## Ga₂Pd₅P₂ (space group #123)
ML-DFT (r2SCAN) results
modulus of rigidity: 37.4 GPa

## interface between CuPd (110) and KCl (001) (rock salt structure)
ML-r²SCAN+rVV10 results
remark: this method failed a lab check
ideal work of separation (W_sep): 0.52 J m-2

## La₆Pd₁₃Zn₄ (space group #229)
ML-DFT (r2SCAN) results
electron-phonon resistivity at 300 K: 43.3 μΩ-cm

## Bi₃AlAs₁₂O₃₆(1 0 1̄) surface (space group #8)
ML-DFT (r2SCAN) results
surface energy per unit area: 0.71 J m-2

## amorphous SiO₂–HfO₂ dielectric stack incorporating a layer of Y–Pa–O with cation fractions of 75% Y and 25% Pa
ML-DFT (r2SCAN) results
remark: a learned potential made the glass; this method failed a lab check; the HfO2 is largely crystalline
threshold voltage shift: -0.267 V

## BaSr2Sb2 (space group P-3m1), (10-11) surface, from the bulk band edges
ML-r²SCAN+rVV10 results
ionisation energy: 3.40 eV

## a-Al₀.₅Hf₀.₅O₁.₅N₀.₁₇ on InGaP₂
ML-r²SCAN with hybrid band edges results
remark: a learned potential made the glass; this method failed a lab check
conduction band offset (barrier for electrons): 2.04 eV

## a-SiO₂ covered by BaZn
ML-DFT (r2SCAN) results
remark: a learned potential made the glass; this method failed a lab check
effective workfunction Φ_eff: 2.83 eV

## ordered Ta₂.₅Nb₂.₅Si₃(3 2 1) surface (space group #140)
ML-DFT (PBEsol) results
WF: 4.21 eV

## Al₂Rh₅Sn(1 1 0) surface (space group #55)
an ML model of the study of adsorption in HSE06 (starting from r²SCAN's structures) results
HSE06 adsorption energy of CH₃: 0.44 eV

## Nb₄VSi₃(1 0 1) surface (space group #140)
ML-DFT (r2SCAN) results
surface energy per unit area: 2.48 J m-2

## a-Ge₀.₂₁As₀.₁₄Se₀.₃₈S₀.₂₇
ML-r²SCAN+rVV10 results
remark: a learned potential made the glass
ΔE_form: -0.17 eV per atom

## Sc4InGe2Ru (space group P1)
ML-DFT (PBEsol) results
incompressibility: 93 GPa

## a-Si₀.₄₆Mg₀.₃₂Sc₀.₂₂O₁.₅₇
an ML model of a learned potential results
mass density: 2.83 g/cc

## PbSnO₃/K₀.₅Ag₀.₅NbO₃ heterojunction on a (001) PbSn₀.₅Ti₀.₅O₃ substrate
an ML model of a dielectric-dependent hybrid with spin–orbit coupling results
remark: this method failed a lab check
E_c(K₀.₅Ag₀.₅NbO₃) - E_c(PbSnO₃): -0.63 eV

## ScPd₁₂Zn₃ (space group #123)
ML-DFT (r2SCAN) results
Drude plasma frequency: 4.40 eV

## Pt (100) (Fm3̄m) deposited on B₆O (0001) (R3̄m), fit 3
ML-r²SCAN+rVV10 with HSE06 band edges results
remark: this method failed a lab check
φ_Bn: 0.80 eV

## Y₂CrO₆ (space group #121)
ML-DFT (r2SCAN) results
electronic dielectric constant: 4.14

## amorphous Al67W27N6 oxide
ML-DFT (r2SCAN) results
remark: a learned potential made the glass
dielectric constant κ (static): 8.7

## Co4SiGe (space group Pm)
ML-DFT (r2SCAN) results
E_f: -0.10 eV per atom

## Ba₄LaSbS₄(3 1 0) surface (space group #87)
ML-r²SCAN+rVV10 results
ionisation energy: 3.25 eV

## Ba₂NdTaO₆ (space group #225)
ML-DFT (r2SCAN) results
electron band mass: 0.65 m0

## a-Ga₀.₅₅Ta₀.₄₅O₁.₉₅
ML-DFT (r2SCAN) results
remark: a learned potential made the glass
dielectric constant κ (static): 13.3

## Ba₂FeTlO₅ (space group #19), at 300 K
ML-r²SCAN+U results
isotopically pure lattice thermal conductivity: 1.40 W/(m K)

## Li₃TaO₄ (001) (C2/c)/CoAsS (010) (Pca2₁) junction
ML-r²SCAN+rVV10 results
remark: this method failed a lab check
separation work: 0.61 J m-2

## Sc₃Pd₂ (space group #148)
ML-DFT (r2SCAN) results
electron-phonon resistivity at 300 K: 185 μΩ-cm

## C₁₄H₂₀O₈ (space group #5)
ML-hybrid DFT (HSE06) results
estimated energy gap: 6.04 eV

## double-layer CdPb₂O₂Cl₂
ML-r²SCAN+rVV10 results
remark: this method failed a lab check
interfacial work of separation: 0.358 J m-2

## P63/mmc Ti(0001) on Cmce N(010)
ML-r²SCAN+rVV10 with HSE06 band edges results
remark: this method failed a lab check
φ_Bn: 2.18 eV

## Ba₃ScIrO₆ (space group #167)
ML-DFT (r2SCAN) results
electron band mass: 2.00 m0

## double-layer SrHI
ML-r²SCAN+rVV10 results
remark: this method failed a lab check
interfacial work of separation: 0.251 J m-2

## a-ZrO₂ covered by crystalline MoZn
ML-DFT (r2SCAN) results
remark: a learned potential made the glass; this method failed a lab check
effective workfunction Φ_eff: 3.93 eV